compound & symmetry & method & maximum longitudinal phonon frequency at the Gamma point [1/cm] \\
\hline
Al5P3Te3 & Pmm2 & ML-r2SCAN+rVV10 & 479 \\
Mn16Be7CdGe8Se28S4 & P42/n & ML-r²SCAN & 532 \\
Mg2BeCdSe4 & Cc & ML-r2SCAN+rVV10 & 471 \\
Tb2O3 (diterbium trioxide) & Pnma & ML-r²SCAN & 627 \\
Pb3Mg3(TeO6)(VO4)2 & P321 & ML-r²SCAN & 965 \\
TlMgGaF6 & Imma & ML-r²SCAN & 634 \\
Sr3(AlO3)Sb & P63/mmc & ML-r²SCAN & 834 \\
Ag2CaCr2O8 & Amm2 & ML-r²SCAN & 968 \\
Cd2GaAlSe5 & Cmc21 & ML-r2SCAN+rVV10 & 397 \\
Tl2Hg2CuBr8 & C2/m & ML-r2SCAN+rVV10 & 248 \\
BaCaV2O7 & Pnma & ML-r²SCAN & 991 \\
Y2MnSbO6 & P1 & ML-r2SCAN+U & 656 \\
Cr2ScO4 & I41/a & ML-r²SCAN & 705 \\
Ge2O3 & C2/c & ML-r2SCAN+U & 814 \\
Ba5O4Se & Immm & ML-r2SCAN+rVV10 & 409 \\
Zn5Bi5S10I2Cl3 & I4/mmm & ML-r²SCAN & 361 \\